Properties predicted by machine learning for materials that may not exist (not simulated directly)

With ML-r2SCAN meta-GGA, we obtain for a neutral germanium monovacancy (V_Ge) in orthorhombic K2GeTe4 (Pnma, no. 62) (Ge-rich) a defect formation energy of 1.5 eV.

With ML-r2SCAN+rVV10, we obtain for a neutral selenium monovacancy (V_Se) in monoclinic ScKGeSe4 (P21, no. 4) (Se-rich) a defect formation energy of 1.5 eV.

Calculations on a neutral N vacancy in Li2Al5CoN7 (P1) (N-rich) with ML-r2SCAN meta-GGA yield a defect formation energy of 1.3 eV.

With ML-r2SCAN meta-GGA, we obtain for a neutral magnesium monovacancy (V_Mg) in monoclinic Ta3ZrMg2N6 (C2/m, no. 12) (Mg-rich) a defect formation energy of 1.8 eV.

With ML-r2SCAN meta-GGA, we obtain for a neutral samarium monovacancy (V_Sm) in orthorhombic Ho4DySm3 (Pmn21, no. 31) (Sm-rich) a defect formation energy of 1.9 eV.

With ML-r2SCAN meta-GGA, we obtain for a neutral titanium monovacancy (V_Ti) in orthorhombic Ti6C4As (Cmcm, no. 63) (Ti-rich) a defect formation energy of 4.1 eV.

Calculations on a neutral oxygen monovacancy (V_O) in orthorhombic ordered Mg0.5Zn0.5SiO3 (Pbca, no. 61) (O-rich) with ML-r2SCAN meta-GGA yield a defect formation energy of 5.7 eV.

With ML-r2SCAN meta-GGA, we obtain for a neutral Pd vacancy in NiPd3Ir4 (P21/m) (Pd-rich) a defect formation energy of 1.2 eV.